ML estimates for known or invented materials:

lithium phosphate (110) with an aluminum(001) overlayer / ML-r2SCAN+rVV10 with HSE06 band edges / ΦBn: 4.06 eV
ZnNiIn4Al4F30 (P-1), (0 1 1)-oriented surface, from the bulk band edges / ML-r2SCAN+rVV10 / ionisation energy: 10.49 eV
crystalline MgPtN2 on amorphous Al2O3 with 4.5 O/nm² between them / ML-r²SCAN (remark: a learned potential made the glass) / work of adhesion Wad for rigid separation: 2.90 J/m^2
InGeO3 (P-31m), H(i) defect / ML-DD-RSH-CAM (remark: further charges may be stable) / (+1/0) level relative to the valence band maximum: 4.01 eV
Ba2HfO4 (P42/ncm), Lu on Hf's site / an ML model of the study of a defect (r2SCAN, against HSE06's band edges, with one trapped carrier's self-interaction removed) (remark: further charges may be stable) / defect formation energy for a midgap Fermi level, minimized over the allowed atomic chemical potentials: -0.20 eV
Ag3AsS4 (Pmn21), Pd(Ag) defect, in the growth that favours it most / ML-r2SCAN with HSE06 band edges (remark: further charges may be stable) / energy of defect formation with the Fermi level at the gap centre: 1.00 eV
TaFe2B4 (Immm) / ML-GGA-PBEsol / formation enthalpy: -0.61 eV/atom
Tl2B2S5 (Cmcm) / ML-r²SCAN / modulus of rigidity (G): 7.7 GPa
non-crystalline Ge0.88Al0.07Y0.05O1.2N0.49 / ML-HSE (remark: a learned potential made the glass) / estimated electronic gap counting tail states: 3.58 eV
K4Ru2OCl10 (I4/mmm), H(i) defect, in the growth that favours it most / ML-r2SCAN+rVV10 with HSE06 band edges (remark: further charges may be stable) / energy of defect formation with the Fermi level at the gap centre: 0.60 eV
SrNiRuO6 (C2) / ML-r2SCAN+U / CBM effective mass: 4.3 m₀
Ru2Ge3 (Pbcn), B(Ge) defect / ML-r2SCAN with HSE06 band edges (remark: further charges may be stable) / (0/−1) level relative to the valence band maximum: 0.00 eV